# Surrogate-model predictions for known or invented materials (not calculations)

Crystal & Symmetry & Theory & Abbe number \\
\hline
RbAgZrF$_{6}$ & P$\bar{3}$1c & ML-r2SCAN shifted to the HSE06 gap & 72 \\
Na$_{3}$OI & Pm$\bar{3}$m & ML-r2SCAN shifted to the HSE06 gap & 19.8 \\